Estimates for ideal, clean interfaces

Compound	Theory	Remark	Ideal work of separation [J m⁻²]
R-3m Y2C(0001) on Pnma Ru4Si3(001)	ML-predicted r2SCAN+rVV10	-	3.19
film of Ti<sub>3</sub>InN (100) on NiSb (10-11)	ML-predicted r2SCAN+rVV10	-	3.18
P63/mmc Hf(0001) on Pm-3n Nb3Ge(111)	ML-predicted r2SCAN+rVV10	-	3.71
film of Hf (10-10) on SrIn<sub>2</sub>O<sub>4</sub> (101)	ML-predicted r2SCAN+rVV10	this method failed a lab check: work of separation	3.56